ML estimates for possibly hypothetical materials:

Within ML-r2SCAN+rVV10, the Mg(0001)/Nb3Al2C(100) interface is found to have a ΔΦ (Mg relative to Nb3Al2C) of -0.18 eV.
the YH2(111)/TiTc(110) interface was studied in ML-r2SCAN+rVV10, where its ΔΦ (YH2 relative to TiTc) equals -1.76 eV.